Estimates for ideal, clean interfaces

At the estimated r²SCAN+rVV10 level, kesterite-type Cu2ZnSnS4(100) on an orthorhombic Rb2S3(010) substrate shows a W_sep of 0.4 J m⁻².
According to estimated r²SCAN+rVV10, Fm-3m Ir(100) on R-3m CaCN2(01-12) (remark: this method failed a lab check: work of separation) has a W_sep of 1.4 J m⁻².
According to estimated r²SCAN+rVV10, P4/nmm LiOH(001) on F-43m ZnS(100) has a W_sep of 0.4 J m⁻².
At the estimated r²SCAN+rVV10 level, orthorhombic TiGe2(010) on a CrB-type TaB(001) substrate shows a W_sep of 3.5 J m⁻².
At the estimated r²SCAN+rVV10 level, tetragonal SnO(001) on a cubic LaN(100) substrate shows a W_sep of 0.7 J m⁻².
At the estimated r²SCAN+rVV10 level, L12 TmIn3(100) on a tetragonal NbRu(111) substrate shows a W_sep of 3.5 J m⁻².
At the estimated r²SCAN+rVV10 level, tetragonal Mo5Si3(101) on a rhombohedral Y2C(0001) substrate shows a W_sep of 2.9 J m⁻².
At the estimated r²SCAN+rVV10 level, Pm-3m Ti3InN(110) on Pnma PbCl2(100) (remark: this method failed a lab check: work of separation) shows a W_sep of 2.3 J m⁻².
At the estimated r²SCAN+rVV10 level, tetragonal Hf5Te4(110) on a CuAu-type NbIr(101) substrate shows a W_sep of 2 J m⁻².
At the estimated r²SCAN+rVV10 level, tetragonal TiGa3(112) on an orthorhombic Ca2Sn(001) substrate (remark: this method failed a lab check: work of separation) shows a W_sep of 1.5 J m⁻².
At the estimated r²SCAN+rVV10 level, cubic PrH2(111) on a CrVO4-type InVO4(010) substrate (remark: this method failed a lab check: work of separation) shows a W_sep of 2 J m⁻².
According to estimated r²SCAN+rVV10, Fd-3m Bi2Ir2O7(100) on I41/amd In2S3(001) (remark: this method failed a lab check: work of separation) has a W_sep of 0.9 J m⁻².
According to estimated r²SCAN+rVV10, cubic Co2MnGa(100) on a cubic perovskite RbGeI3(100) substrate (remark: this method failed a lab check: work of separation) has a W_sep of 1.6 J m⁻².
At the estimated r²SCAN+rVV10 level, rhombohedral PdCoO2(01-15) on a hexagonal Sm(0001) substrate shows a W_sep of 4.6 J m⁻².
According to estimated r²SCAN+rVV10, cubic Laves phase NdMg2(111) on a hexagonal GaN(0001)B substrate (remark: this method failed a lab check: work of separation) has a W_sep of 3.6 J m⁻².
At the estimated r²SCAN+rVV10 level, orthorhombic IrGe(001) on an orthorhombic PtGe2(110) substrate shows a W_sep of 2.2 J m⁻².
At the estimated r²SCAN+rVV10 level, tetragonal NbAs(001) on a B3 BeTe(110) substrate (remark: this method failed a lab check: work of separation) shows a W_sep of 1.8 J m⁻².
At the estimated r²SCAN+rVV10 level, La(001) on a MgCO3(10−14) (calcite structure) substrate (remark: this method failed a lab check: a work of adhesion's change between two substrates) shows a W_sep of 0.6 J m⁻².
According to estimated r²SCAN+rVV10, monoclinic TiO(20-1) on an anti-ThCr2Si2-type Gd2BiO2(001) substrate has a W_sep of 2.4 J m⁻².
According to estimated r²SCAN+rVV10, cubic RuAl(110) on a trigonal Ni2In3(0001) substrate has a W_sep of 2.6 J m⁻².
At the estimated r²SCAN+rVV10 level, hexagonal Ho(0001) on a hexagonal CuS(0001) substrate shows a W_sep of 4.8 J m⁻².
According to estimated r²SCAN+rVV10, body-centered cubic V(100) on an orthorhombic CaTi2O4(001) substrate has a W_sep of 2.8 J m⁻².
According to estimated r²SCAN+rVV10, hexagonal ScB2(0001) on a cubic SrSe(100) substrate (remark: this method failed a lab check: work of separation) has a W_sep of 0.9 J m⁻².
According to estimated r²SCAN+rVV10, monoclinic TaSb2(001) on a hexagonal ZnO(11-20) substrate (remark: this method failed a lab check: work of separation) has a W_sep of 2 J m⁻².